Machine-learning estimates, not calculations

ZrB$_{12}$(100) [Fm$\bar{3}$m] on an Ag$_2$O(100) [Pn$\bar{3}$m] substrate
functional: ML-estimated r²SCAN+rVV10
remark: this method failed a lab check: work of separation
work of separation: 2.87 J/m²

HfB$_2$(0001) [P6/mmm] on an Al(111) [Fm$\bar{3}$m] substrate
functional: ML-estimated r²SCAN+rVV10
work of separation: 3.59 J/m²

P6/mmm YCu5(0001) on I4/mmm TaNi2(110)
functional: ML-estimated r²SCAN+rVV10
work of separation: 3.74 J/m²

Ir(111) on Re-ended ReB2(0001) (rhenium diboride structure)
functional: ML-estimated r²SCAN+rVV10
remark: this method has passed no lab check, and failed one on pairs that react
work of separation: 5.6 J/m²

YPt$_3$(110) [Pm$\bar{3}$m] on an InGaO$_3$(11$\bar{2}$0) [P6$_3$/mmc] substrate
functional: ML-estimated r²SCAN+rVV10
remark: this method failed a lab check: work of separation
work of separation: 2.23 J/m²

NbGe$_2$(10$\bar{1}$0) [P6$_2$22] on a PtSe$_2$(0001) [P$\bar{3}$m1] substrate
functional: ML-estimated r²SCAN+rVV10
work of separation: 1.16 J/m²

I4/mcm CoSn2(101) on Pmn21 Cu2MgSiSe4(010)
functional: ML-estimated r²SCAN+rVV10
remark: this method failed a lab check: work of separation
work of separation: 0.69 J/m²

SrIn$_2$O$_4$(001) [Pnma] on a SrS(100) [Fm$\bar{3}$m] substrate
functional: ML-estimated r²SCAN+rVV10
work of separation: 0.87 J/m²

InSb(110) [F$\bar{4}$3m] on a LiZnP(110) [F$\bar{4}$3m] substrate
functional: ML-estimated r²SCAN+rVV10
work of separation: 0.53 J/m²

SrMg$_2$As$_2$(0001) [P$\bar{3}$m1] on a BaSiO$_3$(001) [P2$_1$2$_1$2$_1$] substrate
functional: ML-estimated r²SCAN+rVV10
work of separation: 0.81 J/m²

Zr(10$\bar{1}$0) [P6$_3$/mmc] on a ZnWO$_4$(010) [P2/c] substrate
functional: ML-estimated r²SCAN+rVV10
remark: this method failed a lab check: work of separation
work of separation: 2.54 J/m²

Fm-3m NaI(110) on P-43m Cu3VSe4(110)
functional: ML-estimated r²SCAN+rVV10
work of separation: 0.59 J/m²

CrO$_2$(101) [P4$_2$/mnm] on a Ti$_3$O(0001) [P$\bar{3}$1c] substrate
functional: ML-estimated r²SCAN+rVV10
work of separation: 5.52 J/m²

GeO$_2$(10$\bar{1}$0) [P3$_1$21] on a ZnF$_2$(110) [P4$_2$/mnm] substrate
functional: ML-estimated r²SCAN+rVV10
work of separation: 1.61 J/m²

CoPt(100) [P4/mmm] on a Fe(100) [Im$\bar{3}$m] substrate
functional: ML-estimated r²SCAN+rVV10
work of separation: 3.7 J/m²

Fm-3m Pt(100) on Pm-3m MgPd(111)
functional: ML-estimated r²SCAN+rVV10
work of separation: 3.72 J/m²